Neural-network predictions (not calculations).

P-3m1 Co2AlSi2(01-11) on Cmcm Ta3N5(110) by ML-r²SCAN+rVV10 (remark: this method failed a lab check) → interfacial work of separation 1.90 J m-2
film of Cu(110) [Fm-3m] on MgO(100) [Fm-3m], fit 2 by ML-r²SCAN+rVV10 (remark: this method failed a lab check) → interfacial work of separation 0.92 J m-2
P-3m1 PtSe2(0001) on R-3m HgIn(01-12) by ML-r²SCAN+rVV10 (remark: this method failed a lab check) → interfacial work of separation 0.58 J m-2
film of HfSi2(010) [Cmcm] on GeO2(10-10) [P3_121], fit 4 by ML-r²SCAN+rVV10 (remark: this method failed a lab check) → interfacial work of separation 3.16 J m-2
P4/mmm TiAl(001) on F-43m GaAs(110) by ML-r²SCAN+rVV10 (remark: this method failed a lab check) → interfacial work of separation 3.06 J m-2
film of ScAl3N4(010) [Cm] [wurtzite (11-20)] on AgInSe2(110) [I-42d] by ML-r²SCAN+rVV10 (remark: this method failed a lab check) → interfacial work of separation 0.90 J m-2
film of CdSiAs2(101) [I-42d] on NaCl(100) [Fm-3m] by ML-r²SCAN+rVV10 (remark: this method failed a lab check) → interfacial work of separation 0.20 J m-2
film of MoSe2(0001) [P6_3/mmc] on MoTe2(001) [P2_1/m] by ML-r²SCAN+rVV10 (remark: this method failed a lab check) → interfacial work of separation 0.32 J m-2
film of C(0001) [P6_3/mmc] on BaZnOS(010) [Cmcm] by ML-r²SCAN+rVV10 (remark: this method failed a lab check) → interfacial work of separation 0.28 J m-2
film of NiSi2(111) [Fm-3m] on KCl(100) [Fm-3m] by ML-r²SCAN+rVV10 (remark: this method failed a lab check) → interfacial work of separation 0.26 J m-2
film of LuNbO4(110) [C2/c] on MgGeAs2(100) [I-42d] by ML-r²SCAN+rVV10 (remark: this method failed a lab check) → interfacial work of separation 1.07 J m-2
film of MgB2(10-11) [P6/mmm] on Ag2F(01-11) [P-3m1] by ML-r²SCAN+rVV10 (remark: this method failed a lab check) → interfacial work of separation 2.30 J m-2